These calculated values have been blurred a little, so none is exact.

In the case of Al on C's site next to interstitial C in C (Fd-3m), the binding energy E_b (neutral defects, energy cost of separating the pair) from approximate HSE06 is about 2.87 eV.
Turning to substitutional O on the As or P site at the In0.5Ga0.5As/InP(001) heterointerface (1.43×10¹⁴ atoms/cm²), the approximate HSE06 interfacial segregation energy relative to bulk InP amounts to about -0.05 eV.
In approximate r²SCAN, the upper-bound estimate of the three-dimensional migration energy barrier associated with diffusion of interstitial N in SnO (P4/nmm, tetragonal, 1- charge state) (remark: In r2SCAN a form with the displaced host atom further from the guest, or the host further rearranged, lies up to 0.5 eV below the lowest compact form) is about 2.27 eV.
Result for vacancy-assisted diffusion of substitutional Pd on Al sites in Al (Fm-3m, fcc), approximate r²SCAN level, 3D migration energy barrier E_m: 1.0 eV.
The approximate HSE06 functional places the binding energy E_b (neutral defects, energy cost of separating the pair) for a P–P defect pair (P_C–P_C) in 4H-SiC at -0.24 eV.
Applied to a S–Sn defect pair (S_Si–Sn_Si) in diamond cubic Si, approximate HSE06 gives the binding energy E_b (neutral defects, energy cost of separating the pair) as about 0.42 eV.
For NiSb2 on Ga2AsSb(001) (remark: this method failed its lab check), the barrier height Φ_Bp at the approximate r2SCAN with HSE06 band edges level of theory is about 0.56 eV.
For reference, the approximate r²SCAN valence band offset of Si with respect to Si0.75Ge0.25 for the interface of Si on Si0.75Ge0.25(001) (remark: the alloy is an ordered stand-in) is about -0.07 eV.
Based on approximate r²SCAN, the relative energy ΔE (Si site, Si atomic layer 6, main interface site = 0) for Ga in place of Ge or Si at the interface of Si0.75Ge0.25 on Si(001) (1.69×10¹⁴ per cm²) (remark: the alloy is an ordered stand-in) is estimated at about 0.07 eV.
The approximate HSE06 data give the metastable transition level ε(2+/+) measured from the VBM for a La–N defect pair (La_Hf–N_O) in HfSiO4 (I4_1/amd) (remark: La_Hf–N_O(+1) has rearranged away from the named sites; the host may rearrange around La_Hf–N_O(+1)) as 0.6 eV.
For the E_m along [0 1 0] for diffusion of interstitial K in ZrO2 (P2_1/c, monoclinic, 1+ charge state), the approximate r²SCAN value is about 1.76 eV.
The approximate r²SCAN result for the energy difference ΔE (substitutional site in the 3rd Si atomic plane minus main interfacial site) of N replacing Ge or Si at the interface between Si0.75Ge0.25 and the Si(001) substrate (1.69×10¹⁴ atoms/cm²) (remark: another sort of site lies lower; the alloy is an ordered stand-in; a nearly equal site gives another shift) is about 0.2 eV.
When a N–N defect pair (N_O–N_O) in bixbyite Y2O3 is treated with approximate HSE06, the binding energy E_b (N_O^{0} + N_O^{2+} → (N_O-N_O)^{2+}, energy cost of separating the pair) is 3.9 eV.
The approximate HSE06 prediction for the metastable transition level ε(6+/5+) measured down from the CBM of C incorporated on the O sublattice (C_O) in monoclinic HfO2 (P2_1/c) (remark: the host may rearrange around C_O(+6); C_O(+6) may not be converged) is 2.7 eV.
The approximate r²SCAN number for the interfacial segregation energy (Ge bulk reference) of Ge on (001) Si with S substitution for either Ge or Si at the interface (0.84×10¹⁴ atoms/cm²) is about -0.16 eV.
Here the E_b(sol–vac) (attraction positive) for vacancy-assisted diffusion of substitutional Ta on Ag sites in Ag (Fm-3m, fcc) (remark: The lowest form has the vacancy as far from the guest as the definition allows, so they may repel, and be kept together only by the definition) is given by approximate r²SCAN as 0.01 eV.
We consider diffusion of interstitial Al in HfO2 (Pca2_1, polar orthorhombic, 1+ charge state), for which the approximate r²SCAN E_m along [0 0 1] is about 2.2 eV.
